* Na3LiTeO5 (P-1): ML-r2SCAN+rVV10 predicted VBM–CBM gap 3.2 eV
* ZrSi(010)/TlI(010) Schottky contact: ML-r2SCAN+rVV10 with HSE06 band edges (remark: this method failed a lab check) Ec − EF at the interface 0.7 eV
* CaTi2O4(001)/Ba3In2O6(001) Schottky contact: ML-r2SCAN+rVV10 with HSE06 band edges (remark: this method failed a lab check) Ec − EF at the interface -0.4 eV
* Si0.9375Ge0.03125Sn0.03125/Ge on Si0.75Ge0.25(110): ML-HSE06 + SOC (remark: this method failed a lab check) electron barrier from Si0.9375Ge0.03125Sn0.03125 into Ge 0.3 eV
* amorphous Ge4Se54S42: ML-DFT (r2SCAN) (remark: a learned potential made the glass) ε(0) 6.3
* Rb3OI (Pnma): ML-r2SCAN and r2SCAN+rVV10 ε∞ 3.0
* amorphous SiO2/HfO2 with an oxide layer of 75% Rb and 25% Dy: ML-DFT (r2SCAN) (remark: a learned potential made the glass; this method failed a lab check; the HfO2 is largely crystalline) Vth shift -1.72 V
* double-layer Ti3WTe8: ML-r2SCAN+rVV10 (remark: this method failed a lab check) reversible work of separation per unit interface area 0.35 J/m²